Learned estimates of DFT results for materials that may not exist:

Calculations on amorphous S54Te23Si23 oxide with ML-r2SCAN (remark: a learned potential made the glass) yield a static relative permittivity of 9.0.
With ML-r2SCAN, we obtain for amorphous Si37Ir22H26C15 at 2.278 g/cm³ (remark: a learned potential made the glass) a static relative permittivity of 12.9.
With ML-r2SCAN, we obtain for a-Ge39Al27Se23Ag11 (remark: a learned potential made the glass) a static relative permittivity of 18.4.
Calculations on a-SiO2-Y2O3-Bi2O3 (16.9 mol% Y2O3 and 8.1 mol% Bi2O3, balance SiO2) with ML-r2SCAN (remark: a learned potential made the glass) yield a static relative permittivity of 9.4.
With ML-r2SCAN, we obtain for a-SnO2-MgO-Ga2O3 (22 mol% MgO and 4.7 mol% Ga2O3, balance SnO2) (remark: a learned potential made the glass) a static relative permittivity of 13.8.
With ML-r2SCAN, we obtain for a-B2O3-Y2O3-SiO2 (26.1 mol% SiO2 and 17.4 mol% Y2O3, balance B2O3) (remark: a learned potential made the glass) a static relative permittivity of 6.63.
Calculations on amorphous Si73Mg13La10Zr4 oxynitride with 40% N with ML-r2SCAN (remark: a learned potential made the glass) yield a static relative permittivity of 9.6.
With ML-r2SCAN, we obtain for a-Si47Te33Se20 (remark: a learned potential made the glass) a static relative permittivity of 9.6.
Calculations on a-Sn0.89Y0.11O0.37N1.05 with ML-r2SCAN (remark: a learned potential made the glass) yield a static relative permittivity of 21.0.
Calculations on amorphous Si57P17K16Li10 oxide with ML-r2SCAN (remark: a learned potential made the glass) yield a static relative permittivity of 5.05.
Calculations on a-Sb42Te29Ge24Se5 with ML-r2SCAN (remark: a learned potential made the glass) yield a static relative permittivity of 39.2.
Calculations on a-Se49Si37Ge14 with ML-r2SCAN (remark: a learned potential made the glass) yield a static relative permittivity of 9.8.
With ML-r2SCAN, we obtain for amorphous Zn49B27Ge24 oxide (remark: a learned potential made the glass) a static relative permittivity of 9.1.
With ML-r2SCAN, we obtain for a-TiO2-SiO2-Lu2O3 (28.1 mol% SiO2 and 12.4 mol% Lu2O3, balance TiO2) (remark: a learned potential made the glass) a static relative permittivity of 15.7.
Calculations on a-In2O3-MgO-SnO2 (26.9 mol% MgO and 23.9 mol% SnO2, balance In2O3) with ML-r2SCAN (remark: a learned potential made the glass) yield a static relative permittivity of 15.1.
Calculations on amorphous La55Al26Nb19 oxide with ML-r2SCAN (remark: a learned potential made the glass) yield a static relative permittivity of 20.7.
Calculations on amorphous Si79Ca21 oxide with ML-r2SCAN (remark: a learned potential made the glass) yield a static relative permittivity of 5.69.
With ML-r2SCAN, we obtain for amorphous Al60Si25Sc15 oxynitride with 55% N (remark: a learned potential made the glass) a static relative permittivity of 11.0.
With ML-r2SCAN, we obtain for a-GeO2-Ga2O3-ZnO (17 mol% Ga2O3 and 9.4 mol% ZnO, balance GeO2) (remark: a learned potential made the glass) a static relative permittivity of 8.3.
With ML-r2SCAN, we obtain for amorphous TiO2/SiO2/In2O3-doped GeO2 (11.4 mol% TiO2, 9.3 mol% SiO2 and 3.6 mol% In2O3) (remark: a learned potential made the glass) a static relative permittivity of 6.77.
Calculations on amorphous Hf9Se67Nb24 with ML-r2SCAN (remark: a learned potential made the glass) yield a static relative permittivity of 16.8.
With ML-r2SCAN, we obtain for a-SiO2-Na2O-Al2O3 (25.5 mol% Na2O and 5.2 mol% Al2O3, balance SiO2) (remark: a learned potential made the glass) a static relative permittivity of 5.75.
Calculations on a-Te61Si24Ga15 with ML-r2SCAN (remark: a learned potential made the glass) yield a static relative permittivity of 11.9.
With ML-r2SCAN, we obtain for a-Zr0.55Si0.45O1.71N0.19 (remark: a learned potential made the glass) a static relative permittivity of 13.2.
With ML-r2SCAN, we obtain for a-Te63P23S14 (remark: a learned potential made the glass) a static relative permittivity of 27.9.
With ML-r2SCAN, we obtain for a-In67Se33 (remark: a learned potential made the glass) a static relative permittivity of 28.7.
With ML-r2SCAN, we obtain for amorphous Hf82Ba7Si7Ta4 oxide (remark: a learned potential made the glass) a static relative permittivity of 17.0.
Calculations on amorphous As21Si26Se53 with ML-r2SCAN (remark: a learned potential made the glass) yield a static relative permittivity of 7.27.
With ML-r2SCAN, we obtain for amorphous Al79La21 oxide (remark: a learned potential made the glass) a static relative permittivity of 12.1.
Calculations on amorphous Ta2O5-doped TiO2 (17.6 mol% Ta2O5) with ML-r2SCAN (remark: a learned potential made the glass) yield a static relative permittivity of 26.8.
With ML-r2SCAN, we obtain for a-La2O3-HfO2-Sc2O3-ZrO2 (30.5 mol% HfO2, 16.8 mol% ZrO2 and 9.2 mol% Sc2O3, balance La2O3) (remark: a learned potential made the glass) a static relative permittivity of 24.1.
Calculations on amorphous Hf76Ge24 oxynitride with 49% N with ML-r2SCAN (remark: a learned potential made the glass) yield a static relative permittivity of 21.3.